{"formula": "CaGa2Te2Se2", "sg": "Cccm", "case": "(011) surface", "xc": "an ML model of the study of adsorption in HSE06+D4 (starting from r²SCAN's structures)", "HSE06-D4 adsorption energy of H2O [eV]": -0.86}
{"formula": "ZrNbSb2", "sg": "Pmma", "case": "(001) surface", "xc": "ML-RPBE", "E_ads of OH (RPBE) [eV]": -0.78}
{"formula": "PrNiScAs2", "sg": "P4/nmm", "case": "(112) surface", "xc": "an ML model of the study of adsorption in HSE06 (starting from r²SCAN's structures)", "E_ads of CO (HSE06) [eV]": -1.83}
{"formula": "Ca1 Ge3 Sc1(010) surface", "sg": "Cmcm", "xc": "an ML model of the study of adsorption in HSE06 (starting from r²SCAN's structures)", "hybrid-DFT (HSE06) adsorption energy for *H [eV]": 0.04}
{"formula": "Mg1 Te3 Zr1(001) surface", "sg": "Pnma", "xc": "ML-r²SCAN", "r2SCAN Ead(NH3) [eV]": -0.92}
{"formula": "Co1 Fe1 Mn3 Ni3(0001) surface", "sg": "R-3m", "xc": "ML-RPBE", "E_ads of CH3 (RPBE) [eV]": 0.65}
{"formula": "titanium(IV) selenide(0001) surface", "sg": "P6_3/mmc", "xc": "an ML model of the study of adsorption in HSE06+D4 (starting from r²SCAN's structures)", "energy change on chlorine adsorption using the HSE06 hybrid functional with Grimme's D4 dispersion [eV]": 0.82}
{"formula": "Al1 N2 Ti4(130) surface", "sg": "Cmcm", "xc": "an ML model of the study of adsorption in HSE06+D4 (starting from r²SCAN's structures)", "energy change on hydrogen adsorption using the HSE06 hybrid functional with Grimme's D4 dispersion [eV]": -1.35}
{"formula": "Be3 Co1 Fe7 Pt7 Se11(1-10) surface", "sg": "P1", "xc": "ML-RPBE", "Ead of H using RPBE [eV]": -0.16}
{"formula": "As2 In2 Ir3 P3(010) surface", "sg": "Pbam", "xc": "ML-RPBE", "Ead of H using RPBE [eV]": -0.29}
{"formula": "N36 Pt1 Ti35(212) surface", "sg": "P4/mmm", "xc": "an ML model of the study of adsorption in HSE06+D4 (starting from r²SCAN's structures)", "HSE06-D4 adsorption energy of OH [eV]": -0.97}
{"formula": "Pb1 S1 Sr3(010) surface", "sg": "Cmcm", "xc": "ML-RPBE", "Ead of H using RPBE [eV]": -0.17}